Properties predicted by machine learning (not calculations):

| Compound | Space group | Case | Functional | Remark | Result |
|---|---|---|---|---|---|
| Al on H-terminated diamond (111) | - | - | ML-r2SCAN | - | interfacial energy γ 0.11 J m-2 |
| Na5WSbSe2S6 | I-4, no. 82 | Na vacancy defect | ML-r2SCAN+rVV10 with HSE06 band edges | further charges may be stable | transition level ε(0/1-) measured from the VBM 0.83 eV |
| glassy Cu42Sn15Se10S33 | - | - | ML-r2SCAN+rVV10 | a learned potential made the glass | E-modulus 43.5 GPa |
| Fm-3m HfN(100) on Cmc21 Ge2ON2(100) | - | - | ML-r2SCAN+rVV10 with HSE06 band edges | this method failed a lab check | electron injection barrier 1.71 eV |
| Sr4SnTe5 | R-3m, no. 166 | - | ML-r2SCAN+rVV10 | - | shear modulus 23.4 GPa |
| FrAgF3 | P21/c, no. 14 | - | ML-HSE06 | - | predicted energy band gap 2.05 eV |
| CuBe4InO6 | P63/mmc, no. 194 | (10-10) surface plane | ML-r2SCAN+U | - | VBM depth below vacuum 4.86 eV |
| Ti5Ta3N8 | P1 | - | ML-r2SCAN | - | orientation-averaged linear expansion coefficient α(300 K) 6.8 ×10⁻⁶ K⁻¹ |